Surrogate-model predictions

## β-Ga2O3, interstitial Pt (Pt_i) diffusion, net charge +4
ML-HSE results
migration barrier: 1.67 eV

## monoclinic ZrO2 [P21/c], Ag on Zr's site next to Si on Zr's site
ML-predicted HSE results
complex binding energy (energy cost of separating the pair) for (Ag_Zr–Si_Zr)× formed from Ag_Zr× + Si_Zr×: 1.06 eV

## GeO2 [P42/mnm], Sb migration by the interstitial mechanism, rutile, charge +1
estimated HSE results
migration barrier: 1 eV

## CdTe, Zr_Cd-Li_i pair
ML-predicted HSE results
complex binding energy (energy cost of separating the pair) for neutral pair from neutral constituents: 0.16 eV

## 4H-CSi, C_Si-Cl_i pair
ML-predicted HSE results
complex binding energy (energy cost of separating the pair) for Fermi energy at the valence band edge: 1.52 eV

## AlN, Cl_i-Li_i pair
surrogate HSE results
complex binding energy (energy cost of separating the pair) for (Cl_i–Li_i)• formed from Cl_i× + Li_i•: 0.45 eV

## ordered Hf0.5Zr0.5O2 [Pc, no. 7], Al_Zr-Li_Zr pair, an ordered alloy
surrogate HSE results
complex binding energy (energy cost of separating the pair) for (Al_Zr–Li_Zr)′′ formed from Al_Zr′ + Li_Zr′: 0.85 eV

## polar orthorhombic HfO2 [Pca21, no. 29], Lu_Hf-Ti_Hf pair
ML-predicted HSE results
complex binding energy (energy cost of separating the pair) for (Lu_Hf–Ti_Hf)× formed from Lu_Hf× + Ti_Hf×: 0.24 eV

## beta-N4Si3, Ge_Si-Li_i pair
ML-estimated HSE results
remark: shallow levels aren't counted
(−3/−1) thermodynamic transition level above the valence band edge: 5.68 eV

## alpha-Al2O3 [R-3c], S on O's site next to Sb on Al's site
ML-estimated HSE results
complex binding energy (energy cost of separating the pair) for (S_O–Sb_Al)•• formed from S_O× + Sb_Al••: 0.63 eV

## GaN, Ca_Ga-Hf_Ga pair
estimated HSE results
complex binding energy (energy cost of separating the pair) for neutral pair from neutral constituents: 3.28 eV

## zinc-blende SZn, interstitial Ru (Ru_i) diffusion, doubly positive
ML-predicted HSE results
migration barrier: 1.39 eV